{"compound": "amorphous germanium-tellurium (52 at.% Ge and 48 at.% Te)", "method": "an ML model of a learned potential", "specific mass [g/cm3]": 5.4}
{"compound": "amorphous Al54Se46 oxynitride with 40% N", "method": "an ML model of a learned potential", "specific mass [g/cm3]": 3.7}
{"compound": "amorphous silicon-antimony-tellurium (5 at.% Si, 14 at.% Sb and 81 at.% Te)", "method": "an ML model of a learned potential", "specific mass [g/cm3]": 5.8}
{"compound": "amorphous silicon-arsenic-selenium-sulfur (7 at.% Si, 9 at.% As, 74 at.% Se and 10 at.% S)", "method": "an ML model of a learned potential", "specific mass [g/cm3]": 3.7}